orthorhombic MnFeHfN₃ (Imm2, no. 44) by ML-GGA-PBEsol => electrical resistivity at 300 K 79 uOhm cm
orthorhombic Ge₄Te₉ (Pca2₁, no. 29) by ML-r²SCAN => E_form -0.03 eV/atom
triclinic Rb₂Zn₃GeBr₆ (P1̄, no. 2) by ML-r2SCAN+D4 => predicted energy band gap 2.43 eV
monoclinic C₁₄H₁₆BrNSe₄ (P2₁, no. 4) by ML-r2SCAN+rVV10 => hole effective mass mh* 7.1 mₑ
junction between SrTiₓGe₁₋ₓO₃ (x = 0.75) and LaScO₃, coherently strained to (001)-oriented PbSn₀.₅Ti₀.₅O₃ by an ML model of a dielectric-dependent hybrid + spin-orbit coupling (remark: this method failed a lab check) => valence-band offset (first layer minus the second layer) 0.25 eV
rhombohedral Ta₃Ti₃Mn₂Fe₄ (R3m, no. 160), (112̄0) face by ML-RPBE => nitrogen adsorption energy calculated with the RPBE functional -2.17 eV
Cu(001) in contact with Ca-terminated CaSnO₃(010) by ML-r2SCAN+rVV10 (remark: this method failed a lab check) => interfacial cleavage energy 0.99 J m⁻²
tetragonal LaRh₂In₂ (I4/mmm, no. 139), In hopping between interstitial positions, path: the easiest by ML-r2SCAN on a learned potential's paths => migration barrier 0.37 eV
cubic La₂Re₂O₇ (Fd3̄m, no. 227), (110) face by ML-r²SCAN => ionization potential 3.41 eV
Y₅Si₃ contact to c-BN(001) by ML-r2SCAN with HSE06 band edges (remark: this method failed a lab check) => φBn 3.28 eV
orthorhombic SrNiIn₄ (Pmma, no. 51) by ML-r²SCAN => plasma frequency 3.78 eV
LaHf2TaO8 (Immm) by ML-PBE0 => electronic part of the relative permittivity (εel) 4.30
hexagonal O₂Si (P6̄2m, no. 189), neutral O vacancy (V(O)), O-rich by ML-r²SCAN => formation enthalpy 5.46 eV
junction between PbTiO₃ and KTaₓSb₁₋ₓO₃ (x = 0.25), coherently strained to (001)-oriented SrTiO₃ by an ML model of a dielectric-dependent hybrid + spin-orbit coupling (remark: this method failed a lab check) => conduction-band offset (second layer minus the first layer) -0.62 eV
cubic carbon nitride (C₃N₄) (Fd3̄m, no. 227) by an ML model of a calculation of effective masses (r2SCAN on HSE06's structure, without spin-orbit coupling) => direction-averaged hole mass 2.04 mₑ
Ni(111) in contact with OsB₂(210) by ML-r2SCAN+rVV10 (remark: this method failed a lab check) => interfacial cleavage energy 3.84 J m⁻²
orthorhombic CsAuO₂ (Cmcm, no. 63), Au on the O site (Au(O)) by ML-HSE (remark: further charges may be stable) => trap level Et − Ev (0/1−) 2.32 eV
K2Mg3(O2)4 (C2/m) by ML-HSE => predicted energy band gap 4.77 eV
RuO₂(110)/SnO(001) Schottky contact by ML-r2SCAN+rVV10 with HSE06 band edges (remark: this method failed a lab check) => φBn -0.03 eV
hexagonal NaCaGa (P6₃/mmc, no. 194), (112̄4) face by ML-r²SCAN => electron work function 2.74 eV
tetragonal Ac₄Sn₄Te₇Se₇ (P4₁2₁2, no. 92) by ML-HSE => predicted energy band gap 1.25 eV
monoclinic K₉Cr₂Ga₆P₉N (Cm, no. 8) by ML-r²SCAN => predicted energy band gap 0.00 eV
junction between Hg₀.₁₈₇₅Cd₀.₈₁₂₅Se₀.₁₂₅Te₀.₈₇₅ and MgSe₁₋ₓTeₓ (x = 0.375), coherently strained to (110)-oriented CdTe by ML-HSE06 + spin-orbit coupling (remark: this method failed a lab check) => valence-band offset (first layer minus the second layer) 0.78 eV
Y₂C(0001)/SiS₂(010) Schottky contact by ML-r2SCAN+rVV10 with HSE06 band edges (remark: this method failed a lab check) => φBn 1.64 eV